A fitted model's guesses for possibly hypothetical materials

Ti₃Cr₄Pd₃Pt₃Au₃ (space group I4) by ML-r2SCAN meta-GGA => longitudinal sound velocity 4.47 km/s
Rb2Na2Sr2Al3H17 (space group P-1) by ML-r²SCAN shifted to the HSE06 gap => estimated absorption onset relative to the band gap 0.253 eV